ML-DFT-r2SCAN gives Y6ThPd2Pt3 (Cmcm) a real permittivity ε′ at 633 nm of -5.